Machine-learning estimates, not calculations

compound, symmetry, case, theory, remark, result
3C-silicon carbide, #216, complex of a N-on-Si substitution and a Cr interstitial defect (N_Si–Cr_i), ML-estimated HSE, shallow levels aren't counted, E(3+/2+) - E_VBM 0.3 eV
zinc-blende Si0.5Ge0.5, #216, "complex of a Ga-on-Si substitution and a Pt-on-Ge substitution (GaSi–PtGe), ordered alloy", ML-predicted HSE, -, complex binding energy (positive = bound) for Ga_Si[−] + Pt_Ge[0] ⇌ (Ga_Si–Pt_Ge)[−] 0.33 eV
tin dioxide, #136, "Br interstitial migration, rutile, charge state +3", ML-estimated r²SCAN, -, migration barrier 1.12 eV
alpha-alumina, #167, complex of a Lu-on-Al substitution and a C interstitial defect (Lu_Al–C_i), ML-estimated HSE, shallow levels aren't counted, E(4+/2+) - E_VBM 2.07 eV
InGaZnO4, P2/m, "Ba on Ga's site next to W on Ga's site, an ordered alloy", surrogate HSE, -, complex binding energy (positive = bound) for Ba_Ga[−] + W_Ga[2+] ⇌ (Ba_Ga–W_Ga)[+] 0.76 eV
bixbyite indium oxide, #206, complex of a F-on-O substitution and a P-on-O substitution (FO–PO), ML-predicted HSE, -, complex binding energy (positive = bound) for F_O[+] + P_O[−] ⇌ (F_O–P_O)[0] 0.65 eV
hafnium silicate, #141, "Mn interstitial migration, zircon-type, charge state +2", ML-r²SCAN, -, migration barrier 0.45 eV
low quartz (silica), -, complex of an Al-on-Si substitution and a N-on-O substitution (AlSi–NO), surrogate HSE, -, complex binding energy (positive = bound) for Fermi level at the valence band maximum 3.19 eV
ordered Hf0.5Zr0.5O2, #7, "complex of a Zn-on-Zr substitution and a Hf vacancy (ZnZr–VHf), ordered alloy", estimated HSE, shallow levels aren't counted, E(0/−) - E_VBM 1.31 eV
silicon-I, -, complex of a Cl interstitial defect and a Mn interstitial defect (Cl_i–Mn_i), ML-HSE, -, complex binding energy (positive = bound) for Cl_i[0] + Mn_i[0] ⇌ (Cl_i–Mn_i)[0] 1.31 eV
wurtzite AlN, P63mc, interstitial Fe next to interstitial H, estimated HSE, -, complex binding energy (positive = bound) for Fe_i[2+] + H_i[+] ⇌ (Fe_i–H_i)[3+] -0.89 eV
CuAu-I ordered In0.5Ga0.5As, -, "complex of a P-on-In substitution and an In vacancy (PIn–VIn), ordered alloy", ML-estimated HSE, -, complex binding energy (positive = bound) for neutral defects 1.86 eV